Machine-learning estimates, not calculations

Within ML-predicted r2SCAN+rVV10, R-3m NaScO2(0001)/P-3m1 Cs2PtC2(11-20) is found to have a work of separation per unit area of 0.7 J m-2.

R-3m PdCoO2(01-12)/F-43m InP(100) was studied in ML-predicted r2SCAN+rVV10 (remark: this method failed a lab check: work of separation), where its work of separation per unit area equals 1.9 J m-2.

Fddd TiSi2(010)/P3_121 GeO2(10-11) was studied in ML-predicted r2SCAN+rVV10 (remark: this method failed a lab check: work of separation), where its work of separation per unit area equals 1.7 J m-2.

P6_3mc PbI2(0001) [4H polytype]/Pnma YCuS2(100) was studied in ML-predicted r2SCAN+rVV10, where its work of separation per unit area equals 0.2 J m-2.

Tl(0001) on Sc2O3(110) (bixbyite structure) was studied in ML-predicted r2SCAN+rVV10 (remark: this method failed a lab check: a work of adhesion's change between two substrates), where its interface separation energy equals 0.6 J m-2.

P-6m2 LiPd(10-10)/I4/mmm TiH2(101) was studied in ML-predicted r2SCAN+rVV10, where its work of separation per unit area equals 2.6 J m-2.

Within ML-predicted r2SCAN+rVV10, Fm-3m Ag(100)/P2_1/m ZrS3(001) (remark: this method failed a lab check: work of separation) is found to have a work of separation per unit area of 0.7 J m-2.

Within ML-predicted r2SCAN+rVV10, R-3m RbLuO2(0001)/P2_12_12_1 BaSiO3(001) is found to have a work of separation per unit area of 0.4 J m-2.